Properties predicted by machine learning for possibly hypothetical materials (not simulated directly).

Crystal, Space group, Functional, Remark, Result
Ni8Sn7Si(BO3)16, "R-3, #148", ML-r²SCAN+U, -, me* 1.61 m_0
NBi–a-Al2O3 interface, -, ML-DFT-r2SCAN, a learned potential made the glass, work per unit area to separate the interface without relaxation 0.65 J m-2
amorphous Si0.69Sc0.26Mg0.05O0.987N0.555, -, ML-DFT-r2SCAN, a learned potential made the glass, predicted electronic band gap taking tail states into account 3.14 eV
KSrNbMoO6, Fddd, ML-r²SCAN+U, without LO-TO splitting, highest Γ-point phonon frequency 819 cm-1